Estimated by a model fitted to DFT

V₂C(110)/ScBO₃(101̄4) stack / estimated r²SCAN+rVV10 (remark: this method failed a lab check: work of separation) / work of separation: 2.14 J/m²
LaZn(110)/B₆As(101̄1) stack / estimated r²SCAN+rVV10 (remark: this method failed a lab check: work of separation) / work of separation: 3.04 J/m²
I-42m Cu2WS4(001) on F-43m GaSb(100) / estimated r²SCAN+rVV10 / work of separation: 0.28 J/m²
Tc(0001)/BAs(100) stack / estimated r²SCAN+rVV10 (remark: this method failed a lab check: work of separation) / work of separation: 3.52 J/m²
R-3c Ga2O3(0001) on P-4m2 InGaAs2(001) [zincblende (100)] / estimated r²SCAN+rVV10 / work of separation: 1.16 J/m²
PdCoO₂(011̄5)/Gd₃GaO₆(110) stack / estimated r²SCAN+rVV10 (remark: this method failed a lab check: work of separation) / work of separation: 2.02 J/m²
Sr(101̄1)/NiSb(101̄0) stack / estimated r²SCAN+rVV10 / work of separation: 2.06 J/m²
C2/m TiO(20-1) on P4/mmm Sr2Nb5O9(001) / estimated r²SCAN+rVV10 / work of separation: 2.53 J/m²
Ti₅Si₄(001)/YB₂(101̄1) stack / estimated r²SCAN+rVV10 / work of separation: 3.86 J/m²
Hf₂Si(001)/SrHg(100) stack / estimated r²SCAN+rVV10 / work of separation: 2.41 J/m²
ScB₂(112̄0)/SrSiO₃(111̄) stack / estimated r²SCAN+rVV10 (remark: this method failed a lab check: work of separation) / work of separation: 1.12 J/m²
LaS(100)/KCuO₂(010) stack / estimated r²SCAN+rVV10 (remark: this method failed a lab check: work of separation) / work of separation: 2.69 J/m²
Pm-3m ZrIr3(100) on Fm-3m Xe(100) / estimated r²SCAN+rVV10 (remark: this method failed a lab check: work of separation) / work of separation: 0.29 J/m²
Zn(0001) on MgO(001) (rock salt structure) / estimated r²SCAN+rVV10 (remark: this method failed a lab check: a work of adhesion's change between two substrates) / work of separation: 0.51 J/m²
TbHg(100)/TiAl₃(112) stack / estimated r²SCAN+rVV10 / work of separation: 2.63 J/m²
HfGeTe₄(010)/Bi₂Se₃(0001) stack / estimated r²SCAN+rVV10 / work of separation: 0.18 J/m²
Pd(001)/orthorhombic perovskite-type LaGaO₃(120) / estimated r²SCAN+rVV10 (remark: this method failed a lab check: a work of adhesion's change between two substrates) / work of separation: 1.42 J/m²
I4/mmm NbGa3(101) on Pnnm CaCl2(010) / estimated r²SCAN+rVV10 (remark: this method failed a lab check: work of separation) / work of separation: 0.6 J/m²
Ni(111)/Ta-terminated CuAl2-type Ta₂B(001) / estimated r²SCAN+rVV10 (remark: this method has passed no lab check, and failed one on pairs that react) / work of separation: 5.11 J/m²
RbTmS₂(0001)/AlNbO₄(110) stack / estimated r²SCAN+rVV10 / work of separation: 0.38 J/m²
Fm-3m K2Te(110) on I4/mmm Sr4As2O(001) / estimated r²SCAN+rVV10 / work of separation: 0.43 J/m²
Sn(100)/B-terminated CuAl2-type W₂B(001) / estimated r²SCAN+rVV10 (remark: this method has passed no lab check, and failed one on pairs that react) / work of separation: 1.73 J/m²
P63/mmc Ru(10-10) on I4/mmm Mn2Au(001) / estimated r²SCAN+rVV10 / work of separation: 4.29 J/m²
Cr₃Si(111)/K₃Sb(0001) stack / estimated r²SCAN+rVV10 (remark: this method failed a lab check: work of separation) / work of separation: 1.35 J/m²
I4/mmm Pa(101) on R-3m Ti8C5(01-12) / estimated r²SCAN+rVV10 / work of separation: 3.52 J/m²
Fm-3m Pb(111) on Fd-3m ZrW2(111) / estimated r²SCAN+rVV10 / work of separation: 2.98 J/m²
NaI(100)/LaOF(001) stack / estimated r²SCAN+rVV10 / work of separation: 0.61 J/m²
LaGa₂(101̄2)/YPd₃(100) stack / estimated r²SCAN+rVV10 / work of separation: 2.99 J/m²
DyH₂(111)/KCl(100) stack / estimated r²SCAN+rVV10 (remark: this method failed a lab check: work of separation) / work of separation: 0.25 J/m²
NaScO₂(0001)/K₃Bi(0001) stack / estimated r²SCAN+rVV10 / work of separation: 1.16 J/m²
Cmcm YSi(010) on P42/mnm Ti2N(111) / estimated r²SCAN+rVV10 / work of separation: 1.97 J/m²
ThGe(100)/Na₃As(0001) stack / estimated r²SCAN+rVV10 (remark: this method failed a lab check: work of separation) / work of separation: 0.67 J/m²